Surrogate-model predictions

{"compound": "monoclinic HfO2", "space_group": "P21/c", "system": "Re-on-Hf substitution and a single Cu interstitial side by side", "method": "ML-estimated HSE06", "remark": "shallow levels aren't counted", "+2/+1 level relative to the VBM [eV]": 3.39}